A machine-learned model estimated all of the following values to approximate the stated functional; they are not calculations or measurements. Some random noise has been added.

The ML-r2SCAN functional places the work of separation (relaxed, with the impurity staying on whichever surface gives the lower energy) for Al(001) in contact with molybdenum disilicide-type MoSi2(001) across an interface containing C at a coverage of 1.00 ML (remark: not checked against measurements) at 1.19 J/m2.
With ML-r2SCAN+rVV10, the relaxed adhesion energy (work per area to split the interface, minimized over which surface keeps the impurity) for the TiN(001)/LiTaO3(11-20) (lithium niobate structure) junction incorporating 4.9e14 atoms/cm² of Mg (remark: this method failed a lab check: a work of adhesion's change between two substrates) is about 1.5 J/m².
Evaluating the energy of segregation (dopant at the optimal interface site minus dopant in the semiconductor) for Sb at a site normally held by Si where ScSi meets SiGe(001) (remark: an idealized interface) with ML-r2SCAN gives about -1.2 eV.
The interfacial dopant segregation energy for the B-on-Ge substitution located at the Ge(001)/amorphous Al2Si2O7 boundary (remark: an idealized interface; a learned potential made the glass), according to ML-r2SCAN, is -2.5 eV.
ML-HSE06 defect-pair binding energy for the 1NN complex of Br occupying one S site with one Ta atom in an interstitial position in ZnS (F-43m) (remark: all defects neutral): 0.3 eV.
In the case of Cl at an interstitial site where ZrGe meets Si(001) (remark: an idealized interface), the segregation energy (energy change on moving the dopant from inside the semiconductor to its most stable interface site) from ML-r2SCAN is -3.8 eV.
If you need the separation energy per unit area (after relaxation, impurity kept on the side that minimizes the energy) for an overlayer of In(101) on LiNbO3(11-20) (lithium niobate structure) with 2.4 atoms/nm² of F at the buried interface (remark: this method failed a lab check: a work of adhesion's change between two substrates), ML-r2SCAN+rVV10 gives about 0.90 J/m2.
Applied to the defect in germanium made by adding a single F interstitial to a complex of one vacancy and two Sb on adjoining lattice sites (remark: all defects neutral), ML-HSE06 gives the binding energy of the added interstitial as 1.45 eV.
ML-HSE06 puts the defect binding energy (pair and separate parts all uncharged, positive means bound) for a defect pair in Cu2O (Pn-3m) with the Br-on-O substitution next to La substituting for Cu at about 0.25 eV.
For an overlayer of Li(110) on HfC(110) (rock salt structure) with 9.3e14 Zr atoms per square centimetre at the buried interface (remark: not checked against measurements), the work of separation after relaxation expected from ML-r2SCAN is 1.8 J/m2.
With ML-HSE06, the neutral-pair binding energy (positive when the pair is more stable than its separate neutral parts) for Si at a site normally held by Sr immediately neighbouring substitutional Pt on the Sr site in SrTiO3 (I4/mcm) is about 0.6 eV.
Turning to B on the Be sublattice next to the Cr interstitial in BeO (P63mc) (remark: all defects neutral), the ML-HSE06 defect-defect binding energy amounts to about 0.8 eV.
Going by ML-HSE06, the association energy (energy released on pairing, with all species neutral) for the nearest-neighbour configuration of the Co_i defect and an extra Fe atom between lattice sites in hafnon, HfSiO4 should be about 0.5 eV.
